- Cr(SeO3)F (P21/c), at 300 K: ML-r²SCAN frequency at which the normalised accumulated lattice thermal conductivity reaches 50% 59 1/cm
- SrNiLaSbO6 (P-1, No. 2), temperature: 300 K: ML-r²SCAN frequency at which the normalised accumulated lattice thermal conductivity reaches 50% 54 1/cm
- Ca2Ge6Ru3Se15O3 (P-3, No. 147), temperature: 300 K: ML-r²SCAN frequency at which the normalised accumulated lattice thermal conductivity reaches 50% 35 1/cm
- Na2CdAg2HgF8 (P-1, No. 2), temperature: 300 K: ML-r²SCAN frequency at which the normalised accumulated lattice thermal conductivity reaches 50% 35 1/cm